Estimates, from a fitted model

Columns: ML-estimated Debye temperature [kelvins]; ML-estimated point of fusion [K]; ML-estimated rigidity [GPa]; ML-estimated formation enthalpy [eV/atom]
P6_3/mmc Mn0.89Li0.11Te: 189, 1260, 18.8, -0.58
Nb4MnSc: 309, 1775, 44.7, -0.05
GaDyZn: 333, 1479, 59, -0.60
Ir2Sc2O7: 448, 1887, 83, -2.26
NiRh0.13Co0.87P: 440, 1365, 79, -0.57
Fm-3c Pd13La: 262, 1746, 45.7, -0.21
I-43d La4As2Sn: 216, 1886, 31.1, -1.25
Pb0.1Sn0.9Se0.2Te0.8: 193, 982, 21.4, -0.33